Re(0001) deposited on ZrN(110)
functional: ML-r2SCAN+rVV10
remark: this method failed a lab check
work of separation: 3.92 J m⁻²

Pd(001) deposited on ZnTiO3(0001)
functional: ML-r2SCAN+rVV10
remark: this method failed a lab check
work of separation: 1.31 J m⁻²

Sn(100) on TiSi2(001) (C49 structure)
functional: ML-r2SCAN+rVV10
remark: this method failed a lab check
work of separation: 1.51 J m⁻²

Rh(001) deposited on Hf-terminated HfB2(0001)
functional: ML-r2SCAN+rVV10
remark: this method failed a lab check
work of separation: 6.29 J m⁻²

NiAl(110) deposited on MoO2(010)
functional: ML-r2SCAN+rVV10
remark: this method failed a lab check
work of separation: 1.53 J m⁻²

Pt(111) deposited on Mo-terminated SrMoO3(001)
functional: ML-r2SCAN+rVV10
remark: this method failed a lab check
work of separation: 2.49 J m⁻²

Ag(111) deposited on NaF(110)
functional: ML-r2SCAN+rVV10
remark: this method failed a lab check
work of separation: 0.48 J m⁻²

Ir(111) deposited on BaO-terminated BaSnO3(001)
functional: ML-r2SCAN+rVV10
remark: this method failed a lab check
work of separation: 0.77 J m⁻²

Fe(110) deposited on LaInO3(001)
functional: ML-r2SCAN+rVV10
remark: this method failed a lab check
work of separation: 2.30 J m⁻²

AgMg(110) deposited on PdCoO2(01−12)
functional: ML-r2SCAN+rVV10
remark: this method failed a lab check
work of separation: 2.25 J m⁻²

Pd(001) deposited on MoB(112)
functional: ML-r2SCAN+rVV10
remark: this method failed a lab check
work of separation: 4.28 J m⁻²

TiAl(101) deposited on CeO2(111)
functional: ML-r2SCAN+rVV10
remark: this method failed a lab check
work of separation: 2.48 J m⁻²

W(110) deposited on MoB(110)
functional: ML-r2SCAN+rVV10
remark: this method failed a lab check
work of separation: 4.93 J m⁻²

Ni(111) deposited on Mo2N(001)
functional: ML-r2SCAN+rVV10
remark: this method failed a lab check
work of separation: 3.79 J m⁻²

Al3Sc(111) deposited on N-terminated tungsten carbide-type TaN(0001)
functional: ML-r2SCAN+rVV10
remark: this method failed a lab check
work of separation: 4.40 J m⁻²

Ir(001) deposited on YPO4(100)
functional: ML-r2SCAN+rVV10
remark: this method failed a lab check
work of separation: 1.02 J m⁻²

NiAl(110) deposited on Ta2C(01−11)
functional: ML-r2SCAN+rVV10
remark: this method failed a lab check
work of separation: 3.32 J m⁻²

Zn(0001) on Si-ended W5Si3(110) (W5Si3 structure)
functional: ML-r2SCAN+rVV10
remark: this method failed a lab check
work of separation: 1.61 J m⁻²

CuAu(101) deposited on Nb-terminated Nb2AlC(0001)
functional: ML-r2SCAN+rVV10
remark: this method failed a lab check
work of separation: 4.12 J m⁻²

Pb(111) deposited on WB(112)
functional: ML-r2SCAN+rVV10
remark: this method failed a lab check
work of separation: 1.53 J m⁻²

CuPd(110) deposited on CoSi2(111)
functional: ML-r2SCAN+rVV10
remark: this method failed a lab check
work of separation: 3.66 J m⁻²

W(110) deposited on Hf-terminated SrHfO3(010)
functional: ML-r2SCAN+rVV10
remark: this method failed a lab check
work of separation: 1.79 J m⁻²

Pb(001) deposited on AlF3(10−10)
functional: ML-r2SCAN+rVV10
remark: this method failed a lab check
work of separation: 0.19 J m⁻²

CuAu(101) deposited on Mg2SiO4(100)
functional: ML-r2SCAN+rVV10
remark: this method failed a lab check
work of separation: 0.88 J m⁻²

Ru(0001) on BaWO4(101) (scheelite structure)
functional: ML-r2SCAN+rVV10
remark: this method failed a lab check
work of separation: 0.64 J m⁻²

Pb(001) on SrHfO3(001) (orthorhombic perovskite structure)
functional: ML-r2SCAN+rVV10
remark: this method failed a lab check
work of separation: 0.55 J m⁻²

Mg(0001) on VC(001) (rock salt structure)
functional: ML-r2SCAN+rVV10
remark: this method failed a lab check
work of separation: 1.71 J m⁻²

Ag(001) deposited on Ti-terminated TiB2(0001)
functional: ML-r2SCAN+rVV10
remark: this method failed a lab check
work of separation: 3.33 J m⁻²

TiN(001) deposited on WSi2(101)
functional: ML-r2SCAN+rVV10
remark: this method failed a lab check
work of separation: 1.81 J m⁻²

Na(110) on MoB2(01−12) (rhombohedral MoB2 structure)
functional: ML-r2SCAN+rVV10
remark: this method failed a lab check
work of separation: 1.61 J m⁻²

Au(111) deposited on Al2SiO5(101)
functional: ML-r2SCAN+rVV10
remark: this method failed a lab check
work of separation: 0.54 J m⁻²

Pd(111) deposited on VSi-terminated V3Si(001)
functional: ML-r2SCAN+rVV10
remark: this method failed a lab check
work of separation: 4.84 J m⁻²